None of the values below was calculated or measured; each is a machine-learned estimate of what the named method would yield. Some random noise has been added.

Within the ML-estimated r²SCAN approximation, the minimum segregation energy (interface minus semiconductor interior, at the most favourable site) for the HfGa3/Si (110) interface with one Zn atom in an interstitial position (remark: an idealized interface) takes the value about -2.28 eV.
The ML-estimated r²SCAN data give the segregation energy (minimum dopant energy over interface sites minus its energy within the semiconductor) for Bi occupying one Si site at the interface between V2C and Si (001) (remark: an idealized interface) as -1.4 eV.
The ML-estimated r²SCAN dopant segregation energy (best interface site relative to the semiconductor interior, negative if the interface is preferred) for an interstitial Co atom at the interface between Y and Si (001) (remark: an idealized interface) is -2.43 eV.
For Te substituting for Ge at the junction of HfSi2 and Ge (001) (remark: an idealized interface), we find the ML-estimated r²SCAN minimum segregation energy (interface minus semiconductor interior, at the most favourable site) to be -2.9 eV.
The ML-estimated r²SCAN segregation energy per dopant atom for S at an interstitial site at the junction of Zr and Si (111) (remark: an idealized interface) is -3.4 eV.
Turning to the YIn (relaxed from COD 1539397)/Si (111) heterointerface hosting the N_Si substitutional defect (remark: an idealized interface), the ML-estimated r²SCAN segregation energy (best interface site versus semiconductor bulk, negative values favour pile-up) amounts to -2.2 eV.
Within the ML-estimated r²SCAN approximation, the segregation energy (minimum dopant energy over interface sites minus its energy within the semiconductor) for the Er3Si5/Ge (110) heterointerface hosting S on the Ge sublattice (remark: an idealized interface) takes the value about -3.9 eV.
Q: What is the ML-estimated r²SCAN segregation energy per atom (most stable interface position minus a position inside the semiconductor) for interstitial Fe at the interface that SiGe (110) forms with Mo3Ge (remark: an idealized interface)? A: -2.6 eV.
For the segregation energy per atom (most stable interface position minus a position inside the semiconductor) for an extra Al atom between lattice sites at the plane of contact between Ni2Ge and Ge (001) (remark: an idealized interface), the ML-estimated r²SCAN value is -2.6 eV.
ML-estimated r²SCAN segregation energy per dopant atom for the Ga_Si substitutional defect where a-La2O3 meets Si (001) (remark: an idealized interface; a learned potential made the glass): 0.1 eV.
In ML-estimated r²SCAN, the segregation energy (final minus initial energy as the dopant leaves the semiconductor interior for the best interface site) associated with Al at an interstitial site at the Si (001) face beneath a layer of a-HfO2 (remark: an idealized interface; a learned potential made the glass) is -5.66 eV.
Checked the ML-estimated r²SCAN segregation energy (energy change on moving the dopant from inside the semiconductor to its most stable interface site) for S substituting for Si at the boundary between Si (110) and a film of PdGa5 (relaxed from COD 1522867) (remark: an idealized interface) and got about -2.4 eV.
For the dopant segregation energy (positive if the dopant prefers the semiconductor interior to every interface site) for B at a site normally held by Si at an interface site in the Be (hcp)/Si (110) stack (remark: an idealized interface), the ML-estimated r²SCAN value is -0.4 eV.
Note that the ML-estimated r²SCAN interface segregation energy (referenced to the dopant inside the semiconductor, negative if the best interface site attracts it) for substitutional Mg placed at the Al-on-Si (111) interface (remark: an idealized interface) is -1.86 eV.
